Surrogate-model predictions for materials that may not exist (not calculations)

crystal & symmetry & theory & resistivity ρ at 300 K [μΩ-cm] \\
\hline
Ca4La13Zn3CuRh & P2/m & ML-DFT-PBEsol & 182 \\
Al1 Si1 Y1 & Cmcm & ML-DFT (r2SCAN) & 16 \\
Ce1 Zn2 & Imma & ML-DFT (r2SCAN) & 86 \\
Zr2C2Ag & P-6m2 & ML-DFT (r2SCAN) & 27 \\
Hf1 N2 Sc1 & Pc & ML-DFT (r2SCAN) & 13 \\
C4 Cr5 P2 Zr5 & I4/mcm & ML-DFT (r2SCAN) & 89 \\
C1 Hf1 Se1 Ti1 & P-3m1 & ML-DFT (r2SCAN) & 26 \\
Fe1 Pd1 Sn2 Ta3 & P1 & ML-DFT-PBEsol & 109 \\
DyPdCuSi2 & I-4m2 & ML-DFT (r2SCAN) & 11 \\
Hf5 N9 Zr3 & Aem2 & ML-DFT-PBEsol & 25 \\
Au3 Mg1 Sn4 Sr2 & P-4m2 & ML-DFT (r2SCAN) & 23 \\
Au1 Ga2 Hf4 Ru2 Sb2 & P-42m & ML-DFT (r2SCAN) & 68 \\
Ga1 La12 N4 Ta2 & Im-3m & ML-DFT (r2SCAN) & 117 \\
Au1 Ba1 Sr1 & P3m1 & ML-PBEsol + spin-orbit coupling & 37 \\
Cu1 La7 Mg1 Pd1 Y3 & Cm & ML-DFT (r2SCAN) & 180 \\
Hf1 N1 Ta2 & Cmc21 & ML-DFT (r2SCAN) & 40 \\